Estimated by a model fitted to DFT

According to ML-predicted r²SCAN+rVV10, NbB$_{2}$(10-11) deposited on Zn(0001) has a work of separation of 1.79 J/m².

At the ML-predicted r²SCAN+rVV10 level, TiCoSb(110) deposited on CoCr$_{2}$O$_{4}$(110) shows a work of separation of 2.7 J/m².

According to ML-predicted r²SCAN+rVV10, YB$_{4}$(100) deposited on CaZn$_{2}$As$_{2}$(0001) (remark: this method failed a lab check: work of separation) has a work of separation of 1.77 J/m².

According to ML-predicted r²SCAN+rVV10, Bi$_{3}$Se$_{4}$(0001) deposited on CuInO$_{2}$(11-20) (remark: this method failed a lab check: work of separation) has a work of separation of 0.53 J/m².

According to ML-predicted r²SCAN+rVV10, ZrTe$_{2}$(0001) deposited on CdF$_{2}$(110) (remark: this method failed a lab check: work of separation) has a work of separation of 0.33 J/m².

At the ML-predicted r²SCAN+rVV10 level, Mo$_{3}$Si(100) deposited on LaSe(100) shows a work of separation of 1.98 J/m².

At the ML-predicted r²SCAN+rVV10 level, rock salt-type TaN(001) with an Ir(001) overlayer (remark: this method has passed no lab check, and failed one on pairs that react) shows a work of separation of 4.94 J/m².

At the ML-predicted r²SCAN+rVV10 level, Pm-3m AuZn(111) on I41/a CaWO4(001) (remark: this method failed a lab check: work of separation) shows a work of separation of 0.72 J/m².

According to ML-predicted r²SCAN+rVV10, TaAs$_{2}$(20-1) deposited on ZnO(10-10) (remark: this method failed a lab check: work of separation) has a work of separation of 1.12 J/m².

At the ML-predicted r²SCAN+rVV10 level, Ti$_{3}$AlC$_{2}$(0001) deposited on tetragonal YSi$_{2}$(103) shows a work of separation of 3.46 J/m².

According to ML-predicted r²SCAN+rVV10, FeRh(100) deposited on Sr(0001) has a work of separation of 2.45 J/m².

According to ML-predicted r²SCAN+rVV10, Li(110) deposited on cubic TaN(100) has a work of separation of 1.66 J/m².

At the ML-predicted r²SCAN+rVV10 level, RuSi(100) deposited on BiPO$_{4}$(10-10) shows a work of separation of 1.2 J/m².

At the ML-predicted r²SCAN+rVV10 level, FeNi$_{3}$(110) deposited on ThNi$_{2}$(0001) shows a work of separation of 4.92 J/m².

According to ML-predicted r²SCAN+rVV10, FeNi$_{3}$(111) deposited on LaPt$_{2}$(111) has a work of separation of 3.15 J/m².

At the ML-predicted r²SCAN+rVV10 level, Pnma HfSi(210) on Pnma MoGe2(101) shows a work of separation of 2.85 J/m².

At the ML-predicted r²SCAN+rVV10 level, V(100) deposited on Ta$_{2}$C(01-11) shows a work of separation of 4.71 J/m².

According to ML-predicted r²SCAN+rVV10, ZnTiO$_{3}$(10−14) with an Au(001) overlayer (remark: this method failed a lab check: a work of adhesion's change between two substrates) has a work of separation of 0.78 J/m².

According to ML-predicted r²SCAN+rVV10, TeO$_{2}$(101) deposited on MgSb$_{2}$O$_{6}$(001) has a work of separation of 1.23 J/m².

At the ML-predicted r²SCAN+rVV10 level, Cr(110) on TaSi2(10−11) (C40 structure) (remark: this method has passed no lab check, and failed one on pairs that react) shows a work of separation of 4.27 J/m².

According to ML-predicted r²SCAN+rVV10, TmAu(111) deposited on LaSeF(0001) (remark: this method failed a lab check: work of separation) has a work of separation of 1.73 J/m².

According to ML-predicted r²SCAN+rVV10, C2/m Ni3Sn4(001) on Pm-3m UO3(100) (remark: this method failed a lab check: work of separation) has a work of separation of 0.94 J/m².

According to ML-predicted r²SCAN+rVV10, P4/mmm CoPt(001) on I-42m Cu2CdSiTe4(001) (remark: this method failed a lab check: work of separation) has a work of separation of 2.41 J/m².

At the ML-predicted r²SCAN+rVV10 level, LiZn(110) deposited on Zn$_{2}$SnO$_{4}$(010) [spinel (110)] (remark: this method failed a lab check: work of separation) shows a work of separation of 2.95 J/m².

At the ML-predicted r²SCAN+rVV10 level, Co$_{2}$MnGa(111) deposited on NbAs(001) shows a work of separation of 4.88 J/m².

According to ML-predicted r²SCAN+rVV10, NdMg$_{2}$(100) deposited on PdCu$_{3}$(110) has a work of separation of 2.99 J/m².

According to ML-predicted r²SCAN+rVV10, TaP(001) deposited on TiTe$_{2}$(0001) has a work of separation of 2.31 J/m².

According to ML-predicted r²SCAN+rVV10, P63/m Nb3Te4(10-10) on Pnma IrGe(011) has a work of separation of 1.66 J/m².

According to ML-predicted r²SCAN+rVV10, PtIn$_{2}$(110) deposited on Pd$_{3}$S(001) has a work of separation of 2.44 J/m².

According to ML-predicted r²SCAN+rVV10, Sn-terminated CaSnO$_{3}$(010) with a Tl(0001) overlayer (remark: this method failed a lab check: a work of adhesion's change between two substrates) has a work of separation of 0.91 J/m².

At the ML-predicted r²SCAN+rVV10 level, Nb$_{2}$Se(100) deposited on Ag$_{2}$O(110) (remark: this method failed a lab check: work of separation) shows a work of separation of 3.17 J/m².

According to ML-predicted r²SCAN+rVV10, 1T'-MoTe$_{2}$(001) deposited on LiZnP(110) (remark: this method failed a lab check: work of separation) has a work of separation of 0.33 J/m².